Machine-learning estimates, not calculations

Compound & Symmetry & System & Functional & Remark & Result \\
\hline
ZrSiO4 & I41/amd & S_O with a neighbouring V_O, q = 0, zircon-type & ML-r2SCAN & - & activation energy for migration 3.99 eV \\
c-Si & - & complex of an interstitial vanadium atom and Ag on a lattice site & ML-predicted HSE06 hybrid DFT & shallow levels aren't counted & ε(0/-1) − Ev 0.92 eV \\
wurtzite GaN & P63mc & substitutional Ni on the Ga sublattice next to a P atom occupying a N site & surrogate HSE06 & - & binding energy (positive if they attract) (Ni_Ga(-1) + P_N(0) → Ni_Ga–P_N(-1)) 0.33 eV \\
CdTe & F-43m & vacancy-assisted N on Te sites (with V_Te) [+3], zinc-blende & estimated r2SCAN & - & kinetic barrier to long-range diffusion 1.23 eV \\
α-quartz SiO2 & - & vacancy of Si next to interstitial F & ML-predicted HSE06 & - & fixed-charge binding energy for v_Si(0) + F_i(0) → v_Si–F_i(0) 2.23 eV \\
HfO2 & Pca21 & Si on O's site next to a vacancy of O & ML-predicted HSE06 & - & binding energy of the complex formed via Si_O(-2) + v_O(0) → Si_O–v_O(-2) 0.7 eV \\
α-Al2O3 & - & Ti on the Al sublattice directly beside the Fe-on-Al substitution & estimated HSE06 & - & binding energy of the complex formed via Fe_Al(-1) + Ti_Al(-1) → Fe_Al–Ti_Al(-2) -0.17 eV \\
β-Ga2O3 & C2/m & one F atom in place of a host O atom and a single Ga interstitial side by side & ML-HSE06 & - & binding energy (positive if they attract) (F_O(+1) + Ga_i(+3) → F_O–Ga_i(+4)) -1.16 eV \\
4H-SiC & - & Si atom at an interstitial site beside Nb at a C site & ML-estimated HSE06 & - & binding energy (attraction positive) for Nb_C(0) + Si_i(-1) → Nb_C–Si_i(-1) 2.12 eV \\
wurtzite AlN & - & nearest-neighbour configuration of Sb substituting for Al and substitutional Mg on the Al site & surrogate HSE06 & - & complex binding energy with E_F at mid-gap 1.07 eV \\
zinc-blende GaP & - & selenium substituting for phosphorus paired with zinc on the gallium site & ML-HSE06 & - & binding energy (positive if they attract) (Fermi level at the conduction band's bottom) 0.59 eV \\
SrTiO3 & I4/mcm & +1 state of I interstitial, tetragonal & ML-estimated r2SCAN & - & activation energy for migration 1.32 eV \\
zinc-blende InP & F-43m & Na on In's site next to interstitial H & ML-predicted HSE06 & - & binding energy (positive if they attract) (Na_In(-1) + H_i(+1) → Na_In–H_i(0)) 1.08 eV \\
tetragonal rutile SnO2 & - & complex of N at an O site and Se replacing an O atom & ML-predicted HSE06 & shallow levels aren't counted & +5/+4 level, VBM-referenced 0.17 eV \\
rhombohedral LaAlO3 & R-3c & one Fe atom in place of a host La atom paired with Fe occupying one La site at nearest-neighbour distance & surrogate HSE06 & - & binding energy (positive if they attract) (Fermi level at the valence band's top) -0.18 eV \\
zinc-blende GaAs & F-43m & Ti substituting for Ga beside Ti at a Ga site & surrogate HSE06 & - & binding energy (positive if they attract) (between neutral defects) 0.18 eV \\